Output of a DFT surrogate for real and hypothetical materials (not simulated directly):

trigonal Mn-Fe-Sn compound MnFe$_{4}$Sn$_{3}$ (P3m1) | ML-r2SCAN | estimated E$_{gap}$ 0.00 eV